Predictions of a model fitted to DFT for materials that may not exist (not first-principles results)

[ML-r2SCAN+rVV10] amorphous Hf50Zr34Al16 oxynitride with 71% N (remark: a learned potential made the glass): E = 163 GPa
[ML-r2SCAN+rVV10] amorphous Ge19Se52Te29 (remark: a learned potential made the glass): E = 15.6 GPa
[ML-DFT-r2SCAN] amorphous Co60Zr30P10 (remark: a learned potential made the glass; the modulus is about 15% above a fully relaxed glass's): E = 132 GPa
[ML-r2SCAN+rVV10] a-(Bi2O3)0.75(Nb2O5)0.25 (remark: a learned potential made the glass): E = 50.2 GPa
[ML-r2SCAN+rVV10] a-Ge29Si13Sb11Te47 (remark: a learned potential made the glass): E = 27.4 GPa
[ML-r2SCAN+rVV10] amorphous In72Te15Sn13 oxide (remark: a learned potential made the glass): E = 98 GPa
[ML-r2SCAN+rVV10] a-B44P31H25 (2.249 g/cc) (remark: a learned potential made the glass): E = 154 GPa
[ML-r2SCAN+rVV10] a-(TiO2)0.638(La2O3)0.227(HfO2)0.135 (remark: a learned potential made the glass): E = 104 GPa
[ML-DFT-r2SCAN] amorphous Co63B28Zr9 (remark: a learned potential made the glass; the modulus is about 15% above a fully relaxed glass's): E = 190 GPa
[ML-r2SCAN+rVV10] a-Si80C10H10 (2.336 g/cc) (remark: a learned potential made the glass): E = 120 GPa
[ML-r2SCAN+rVV10] amorphous C45B42N13 at 2.720 g/cm³ (remark: a learned potential made the glass): E = 400 GPa
[ML-r2SCAN+rVV10] amorphous C66Si34 at 2.608 g/cm³ (remark: a learned potential made the glass): E = 241 GPa